orthorhombic Rb2Zn5As4 [Cmcm], (170) slab
functional: ML-r²SCAN
ionization potential: 3.37 eV

orthorhombic ZnSnAs2 [Pca21], (010) slab
functional: ML-r²SCAN
ionization potential: 5.04 eV